Predictions of a model fitted to DFT for known or invented materials.

ML-r2SCAN+rVV10 predicts that RuAg3I6 (P2/m) has a magnitude of the spin polarisation P at the Fermi energy of 6.0 %.